Machine-learning estimates, not calculations

Crystal; Symmetry; System; Functional; Remark; Result
α-quartz SiO2; -; vacancy of O next to interstitial Cu; ML-HSE06; shallow levels aren't counted; CBM-referenced depth of ε(+4/+3) 7.36 eV
4H-SiC; -; Be_Si-O_Si complex; ML-predicted HSE06; shallow levels aren't counted; energy of the +1/0 transition below the conduction band bottom 2.86 eV
monoclinic HfO2; -; Li-on-Hf substitution with N occupying one O site as its nearest neighbour; ML-predicted HSE06; shallow levels aren't counted; distance of the +1/0 level below the conduction band 3.68 eV
cubic diamond (C); -; S occupying one C site adjacent to the Cl_i defect; ML-predicted HSE06; shallow levels aren't counted; energy of the 0/-1 transition below the conduction band bottom 1.01 eV
wurtzite GaN; -; Mn_Ga-Na_i pair; ML-predicted HSE06; shallow levels aren't counted; transition level below conduction band (+1/0) 2.06 eV
rock-salt MgO; -; interstitial C and interstitial Cu on neighbouring sites; estimated HSE06; shallow levels aren't counted; distance of the +3/+2 level below the conduction band 4.45 eV
quartz-type GeO2; -; Cu_Ge substitutional defect immediately neighbouring one Ti atom in place of a host Ge atom; ML-estimated HSE06; shallow levels aren't counted; transition level below conduction band (-2/-3) 1.37 eV
cubic Y2O3; Ia-3; Y monovacancy paired with a single C interstitial at nearest-neighbour distance; ML-estimated HSE06; shallow levels aren't counted; -3/-4 transition level relative to the CBM (downward) 0.37 eV
ZrSiO4; I41/amd; nearest-neighbor pair of Ti substituting for Zr and an As_Si substitution; ML-predicted HSE06; shallow levels aren't counted; ε(+1/0) measured down from the conduction band edge 2.95 eV
HfZrO4; Pc; 1NN complex of a single Mg atom replacing Zr with an extra Be atom between lattice sites, an ordered alloy; surrogate HSE06; shallow levels aren't counted; charge transition level (0/-2) below the conduction band minimum 0.64 eV
CuAu-I ordered In₀.₅Ga₀.₅As; -; complex of a beryllium atom occupying a gallium lattice site and an interstitial vanadium atom, an ordered alloy; estimated HSE; shallow levels aren't counted; (1+/2+) thermodynamic transition level below the conduction band edge 0.3 eV
cubic indium oxide; -; Sb substituting for In next to vanadium at an interstitial site; ML-HSE06; shallow levels aren't counted; transition level below conduction band (+4/+3) 0.94 eV
cubic GaAs; -; complex of a single O atom replacing As and Na on the Ga sublattice at nearest-neighbour separation; ML-estimated HSE06; shallow levels aren't counted; transition level below conduction band (0/-1) 1.27 eV
HfSiO4; I41/amd; nearest-neighbor pair of zirconium on the silicon site and cadmium replacing a silicon atom; ML-estimated HSE06; shallow levels aren't counted; +1/0 level below the conduction band minimum 6.72 eV
wurtzite ZnO; P63mc; F interstitial beside a N_O substitution; surrogate HSE06; shallow levels aren't counted; +4/+2 thermodynamic level below the CBM 2.11 eV
zinc-blende ZnS; -; Hf_Zn-K_i pair; estimated HSE06; shallow levels aren't counted; charge transition level (+3/+1) below the conduction band minimum 1.43 eV